# Properties predicted by machine learning for real and hypothetical materials (not calculations)

ML-r2SCAN with HSE06 band edges run on NbPt2 contact to InAlP2(110) (remark: this method failed a lab check) finished: Schottky barrier to the conduction band = 1.10 eV
ML-r2SCAN with HSE06 band edges run on Nb3Pt contact to GaN(0001) (remark: this method failed a lab check) finished: Schottky barrier to the conduction band = 0.62 eV
ML-r2SCAN with HSE06 band edges run on NbGa3 contact to Ge(100) (remark: this method failed a lab check) finished: Schottky barrier to the conduction band = 0.54 eV
ML-r2SCAN with HSE06 band edges run on IrSn contact to GaAs(100) (remark: this method failed a lab check) finished: Schottky barrier to the conduction band = 0.71 eV
ML-r2SCAN with HSE06 band edges run on Mg2Y contact to ZnO(0001) (remark: this method failed a lab check) finished: Schottky barrier to the conduction band = -0.12 eV
ML-r2SCAN with HSE06 band edges run on LaSe contact to β-Ga2O3(-201) (remark: this method failed a lab check) finished: Schottky barrier to the conduction band = -0.13 eV
ML-r2SCAN with HSE06 band edges run on Ni2P contact to O-terminated diamond(111) (remark: this method failed a lab check) finished: Schottky barrier to the conduction band = 3.58 eV
ML-r2SCAN with HSE06 band edges run on ScNi2 contact to AlP(110) (remark: this method failed a lab check) finished: Schottky barrier to the conduction band = 0.53 eV
ML-r2SCAN with HSE06 band edges run on CrP2 contact to ZnO(0001) (remark: this method failed a lab check) finished: Schottky barrier to the conduction band = -0.13 eV
ML-r2SCAN with HSE06 band edges run on ScGa contact to AlSb(110) (remark: this method failed a lab check) finished: Schottky barrier to the conduction band = 0.74 eV
ML-r2SCAN with HSE06 band edges run on Cu2Sb contact to Si(111), with interfacial In (remark: this method failed a lab check) finished: Schottky barrier to the conduction band = 0.59 eV
ML-r2SCAN with HSE06 band edges run on LaCu2 on AlN(0001) (remark: this method failed a lab check) finished: Schottky barrier to the conduction band = 2.55 eV
ML-r2SCAN with HSE06 band edges run on Pd2As contact to c-BN(001) (remark: this method failed a lab check) finished: Schottky barrier to the conduction band = 3.48 eV
ML-r2SCAN with HSE06 band edges run on RhGe contact to c-BN(001) (remark: this method failed a lab check) finished: Schottky barrier to the conduction band = 3.47 eV
ML-r2SCAN with HSE06 band edges run on Zr on AlGaN2(000-1) (remark: this method failed a lab check) finished: Schottky barrier to the conduction band = 0.93 eV
ML-r2SCAN with HSE06 band edges run on TiNi2Ga contact to β-Ga2O3(001) (remark: this method failed a lab check) finished: Schottky barrier to the conduction band = 0.12 eV